Machine-learning estimates, not calculations

Compound, Method, Remark, Work of separation [J m⁻²]
cubic TiIr₃(111)/trigonal La₂O₂S(0001) interface, ML-r2SCAN+rVV10, this method failed a lab check: work of separation, 1.5
tetragonal TiAl(101)/monoclinic ScNbO₄(110) interface, ML-r2SCAN+rVV10, this method failed a lab check: work of separation, 1.6
cubic HfC(100)/tetragonal MoO₂(001) interface, ML-r2SCAN+rVV10, -, 1.74
Cmmm Ta5B6(010) on P63/mcm Zr5Ge3(10-10), ML-r2SCAN+rVV10, -, 4.46
cubic YMg(100)/tetragonal TiAl₃(101) interface, ML-r2SCAN+rVV10, -, 2.75
tetragonal Ti₅Si₄(001)/trigonal Sm₂O₂S(0001) interface, ML-r2SCAN+rVV10, this method failed a lab check: work of separation, 1.9
cubic Co₃O₄(110)/monoclinic NdS₂(010) interface, ML-r2SCAN+rVV10, -, 1.72
interface between TiAl(101) and N-terminated TaN(112̄1) (ε-TaN structure), ML-r2SCAN+rVV10, "this method has passed no lab check, and failed one on pairs that react", 3.46
I41/amd Sn(100) on Cmcm InVO4(011), ML-r2SCAN+rVV10, this method failed a lab check: work of separation, 0.77
rhombohedral Al₂O₃(0001)/rhombohedral BaSnF₆(112̄0) interface, ML-r2SCAN+rVV10, -, 0.7
cubic FeNi₃(111)/rhombohedral YOF(0001) interface, ML-r2SCAN+rVV10, this method failed a lab check: work of separation, 0.58
cubic TaIr₃(111)/cubic PbF₂(111) interface, ML-r2SCAN+rVV10, this method failed a lab check: work of separation, 1.17